# Approximate values from a learned model for known or invented materials (not simulated directly)

According to ML-r²SCAN, rhombohedral Sr2Mg17 (R-3m, No. 166) has a predicted bandgap energy of 0.00 eV.
According to ML-r²SCAN and r²SCAN+rVV10, tetragonal MgNi2Cd2Se5 (I-4m2, No. 119) has an electronic dielectric constant of 7.72.